Rough figures, taken from calculations and perturbed at random

1. HfO2 (Pca21), Ta on the Hf sublattice immediately neighbouring N at a site normally held by O: approximate HSE06 energy lowering upon pairing, N_O(+1) + Ta_Hf(+1) → N_O–Ta_Hf(+2) -0.18 eV
2. 4H-SiC, nearest-neighbor pair of a N_i interstitial and phosphorus replacing a carbon atom: approximate HSE06 (remark: N_i can rearrange into a lower defect) equilibrium binding energy at the valence band's top -0.31 eV